# Estimates from a network trained on simulations for known or invented materials (not first-principles results)

Task: estimate the ML-r²SCAN result for ZnPtWO6 (space group P312, #149).
Answer: ion-clamped dielectric constant (r²SCAN) 6.39

Q: What does ML-HSE06 give for Y2TiMoO8 (space group I-4, #82)?
A: The electronic contribution to the dielectric constant is 4.30.

Q: What does ML-HSE06 give for CuZn2AlTe4 (space group I-42m, #121)?
A: The electronic contribution to the dielectric constant is 7.58.

Q: What does ML-r²SCAN give for Sn2BrF3 (space group P6_3mc, #186)?
A: The electronic contribution to the dielectric constant is 3.80.

Q: What does ML-r²SCAN give for Sr11La2Al2P6O33 (space group Cmcm)?
A: The ion-clamped dielectric constant (r²SCAN) is 3.12.

Task: estimate the ML-HSE06 result for Be3Al2SiS8 (space group P-4, #81).
Answer: electronic contribution to the dielectric constant 4.92

Q: What does ML-HSE06 give for Mg2Sc2Se5 (space group P-3m1)?
A: The electronic contribution to the dielectric constant is 6.58.

Q: What does ML-r²SCAN give for ordered Mg0.5Hg0.5SiP2 (space group I-4, #82)?
A: The electronic contribution to the dielectric constant is 9.6.

Task: estimate the ML-HSE06 result for Li3B3O4(OH)4 (space group Cc).
Answer: electronic contribution to the dielectric constant 2.28

Task: estimate the ML-r2SCAN+U and HSE06 result for LiCoBr2F (space group Amm2).
Answer: electronic contribution to the dielectric constant 3.22

Q: What does ML-r2SCAN and r2SCAN+rVV10 give for NaAlTe2 (space group Pna2_1, #33)?
A: The electronic contribution to the dielectric constant is 5.13.

Q: What does ML-r²SCAN give for Dy2S3 (space group Ia-3, #206)?
A: The electronic contribution to the dielectric constant is 5.39.

Task: estimate the ML-r2SCAN and HSE06 result for AgNiF6 (space group P-1, #2).
Answer: electronic contribution to the dielectric constant 3.98

Q: What does ML-HSEsol give for BaMg2Ga3Sb5 (space group F-43m)?
A: The electronic contribution to the dielectric constant is 15.4.

Task: estimate the ML-r²SCAN result for YGe3P3RhN (space group C2/c, #15).
Answer: electronic contribution to the dielectric constant 16.6

Task: estimate the ML-HSE06, on the structure from r2SCAN+U result for Mn2TiO6 (space group Pnnm, #58).
Answer: electronic contribution to the dielectric constant 7.56

Task: estimate the ML-HSE06 result for Mg2AuInS4 (space group I-42m).
Answer: electronic contribution to the dielectric constant 5.18

Task: estimate the ML-r2SCAN and r2SCAN+rVV10 result for ThTiNi2I12 (space group P-3m1, #164).
Answer: electronic contribution to the dielectric constant 5.81

Task: estimate the ML-r²SCAN result for Ca2SnS4 (space group P21/c).
Answer: ion-clamped dielectric constant (r²SCAN) 5.22

Q: What does ML-r²SCAN give for CsRh5S8 (space group I4, #79)?
A: The ion-clamped dielectric constant (r²SCAN) is 15.9.

Q: What does ML-HSE06 give for RbTiVS4 (space group Cm, #8)?
A: The electronic contribution to the dielectric constant is 7.89.

Q: What does ML-HSE06 give for Ba2NbVRe2O14 (space group R3, #146)?
A: The electronic contribution to the dielectric constant is 3.52.

Task: estimate the ML-r²SCAN result for Zn2PdO4 (space group Imma).
Answer: electronic contribution to the dielectric constant 6.67

Task: estimate the ML-HSE06 result for LuZrMn2V2O11 (space group P-1, #2).
Answer: electronic contribution to the dielectric constant 4.60

Task: estimate the ML-HSE06 result for Y2Ti2O5S2 (space group Fmm2, #42).
Answer: electronic contribution to the dielectric constant 5.55

Q: What does ML-HSE06 give for K2CoP2O7 (space group P-1, #2)?
A: The electronic contribution to the dielectric constant is 2.41.

Task: estimate the ML-r²SCAN result for Cs2Rb2MgNiO8 (space group P-1, #2).
Answer: ion-clamped dielectric constant (r²SCAN) 2.97

Q: What does ML-HSE06 give for Dy3WO6(AsO3) (space group P6_3, #173)?
A: The electronic contribution to the dielectric constant is 3.94.

Task: estimate the ML-r²SCAN result for LaRu3RhAs12 (space group R-3, #148).
Answer: ion-clamped dielectric constant (r²SCAN) 23.6

Task: estimate the ML-r²SCAN result for Ba3W2O9 (space group R-3c, #167).
Answer: ion-clamped dielectric constant (r²SCAN) 3.92

Q: What does ML-r²SCAN give for Na3TiO4·3H2O (space group R3, #146)?
A: The electronic contribution to the dielectric constant is 2.65.

Task: estimate the ML-r²SCAN result for Sc4N2S3 (space group C2/m, #12).
Answer: electronic contribution to the dielectric constant 6.81